Estimates, from a fitted model

The ML-estimated lattice constant a of ScCr$_4$Ru$_4$ (I4/m) is on the order of 5.98 angstroms.

Eu$_2$MgGe$_2$Se$_6$O [P$\bar{4}$2$_1$m] (ML-estimated a lattice parameter: 8.69 Å)

Specification: ML-estimated lattice constant a of SrYb$_{0.92}$Y$_{0.08}$Si$_4$N$_7$ (P6$_3$mc), 5.854 angstroms

GdPbAu$_2$ [Fm$\bar{3}$m] datasheet
ML-estimated a-axis lattice constant (typ.): 6.82 Å